Surrogate-model predictions for possibly hypothetical materials (not calculations).

1. largely disordered Zr3Ba deposited on amorphous SiO2: ML-r²SCAN (remark: a learned potential made the glass; this method failed a lab check) effective work function 2.85 eV
2. LaInN2 [P3_121, No. 152]: ML-r²SCAN optical dielectric constant calculated with r2SCAN 7.32
3. Be2GeS4 [Pmn2_1, No. 31], (120) surface: ML-r2SCAN+rVV10 ionisation energy 6.54 eV
4. amorphous germanium-silicon-tellurium-sulfur (13 at.% Ge, 7 at.% Si, 49 at.% Te and 31 at.% S): ML-r2SCAN+D3 (remark: a learned potential made the glass) energy of formation -0.13 eV per atom
5. TiWN2 [Pmmn], (001) surface: ML-RPBE N adsorption energy (RPBE) -0.93 eV
6. 2M-CaZrTi2O7, at 300 K: ML-r²SCAN κ_lat without phonon-isotope scattering 2.68 W/m-K
7. MgAu2Sn3 [Pn-3m, No. 224]: ML-r²SCAN unscreened plasma frequency 5.57 eV
8. KHgYSe3 [P2_1/c, No. 14], temperature: 300: ML-r²SCAN direction-averaged phonon thermal conductivity of the isotopically pure crystal at room temperature from the Boltzmann transport equation with r2SCAN 0.68 W/m-K
9. Ba2Pd2SbSn [P-6m2, No. 187]: ML-r2SCAN+rVV10 rigidity modulus 19.2 GPa
10. Nb4Si3Ge2Se12F9 [R3m, No. 160]: ML-vdW-DF3-opt2 predicted E_gap 0.00 eV
11. K3NaLi2In6S12 [Cc, No. 9]: ML-HSE06 predicted E_gap 3.00 eV
12. Sb16H12Cl2CoAs8 [P-1, No. 2]: ML-r2SCAN+rVV10 and HSE06 total (electronic + ionic) dielectric constant 13.7